# Properties predicted by machine learning for materials that may not exist

When TaVCo2SnSb in P-4m2 is calculated with ML-r2SCAN+rVV10, quasi-harmonic to first order, the mean linear thermal expansion at 300 K by r2SCAN is 7.0 10⁻⁶/K. We ran ML-r2SCAN, quasi-harmonic to first order on Mg12Be2Si2Ru3O24 in P-1 and found that its mean linear thermal expansion at 300 K by r2SCAN is 7.5 10⁻⁶/K. We ran ML-r²SCAN on L21 Ru2TiSi and found that its mean linear thermal expansion at 300 K is 6.5 ppm/K. When orthorhombic WRe8P in No. 31 is calculated with ML-r2SCAN, quasi-harmonic to first order, the mean linear thermal expansion at 300 K by r2SCAN is 5.6 10⁻⁶/K. We ran ML-r2SCAN, quasi-harmonic to first order on cubic Tb3Y3O8 in No. 221 and found that its mean linear thermal expansion at 300 K by r2SCAN is 7.8 10⁻⁶/K. We ran ML-r²SCAN on rhombohedral Mg4IrO6 in No. 167 and found that its mean linear thermal expansion at 300 K is 10.7 ppm/K. We ran ML-r²SCAN on Gd3AlO6 in R-3 and found that its mean linear thermal expansion at 300 K is 7.0 ppm/K. When tetragonal Ta3B2 in No. 127 is calculated with ML-r²SCAN, the mean linear thermal expansion at 300 K is 4.9 ppm/K. We ran ML-r2SCAN, quasi-harmonic to first order on rhombohedral TiVO3 in No. 161 and found that its mean linear thermal expansion at 300 K by r2SCAN is 6.3 10⁻⁶/K. We ran ML-r2SCAN, quasi-harmonic to first order on orthorhombic PtAlNbO6 in No. 18 and found that its mean linear thermal expansion at 300 K by r2SCAN is 4.3 10⁻⁶/K. We ran ML-r2SCAN+rVV10 on stephanite (Ag5SbS4) and found that its mean linear thermal expansion at 300 K is 13.3 ppm/K. When hexagonal FeCoSi2 in No. 194 is calculated with ML-r²SCAN, the mean linear thermal expansion at 300 K is 8.7 ppm/K. We ran ML-r2SCAN, quasi-harmonic to first order on tetragonal TiCr2Be4 in No. 139 and found that its mean linear thermal expansion at 300 K by r2SCAN is 9.6 10⁻⁶/K. We ran ML-r2SCAN, quasi-harmonic to first order on Eu6MnO7 in R-3 and found that its mean linear thermal expansion at 300 K by r2SCAN is 12.5 10⁻⁶/K. When monoclinic ScInO3 in No. 12 is calculated with ML-r²SCAN, the mean linear thermal expansion at 300 K is 4.5 ppm/K. We ran ML-r²SCAN on Ti6Zn3P4O25 in Cmce and found that its mean linear thermal expansion at 300 K is 4.2 ppm/K. We ran ML-r²SCAN on TaSi2Ni18Se in I4 and found that its mean linear thermal expansion at 300 K is 11.3 ppm/K. We ran ML-r²SCAN on orthorhombic YNiGe in No. 62 and found that its mean linear thermal expansion at 300 K is 12.2 ppm/K. When orthorhombic AsSn2 in No. 62 is calculated with ML-r²SCAN, the mean linear thermal expansion at 300 K is 14.0 ppm/K. We ran ML-r²SCAN on hexagonal Ti2CN4F26 in No. 174 and found that its mean linear thermal expansion at 300 K is 33.7 ppm/K. When monoclinic Ba2Ta4O3Te5 in No. 6 is calculated with ML-r2SCAN+rVV10, quasi-harmonic to first order, the mean linear thermal expansion at 300 K by r2SCAN is 9.0 10⁻⁶/K. When tetragonal Ga2GeTe in No. 122 is calculated with ML-r2SCAN, quasi-harmonic to first order, the mean linear thermal expansion at 300 K by r2SCAN is 8.4 10⁻⁶/K. We ran ML-r²SCAN on MgZnSnO4 in Imma and found that its mean linear thermal expansion at 300 K is 6.8 ppm/K. When orthorhombic YNb2Be in No. 51 is calculated with ML-r2SCAN, quasi-harmonic to first order, the mean linear thermal expansion at 300 K by r2SCAN is 8.7 10⁻⁶/K.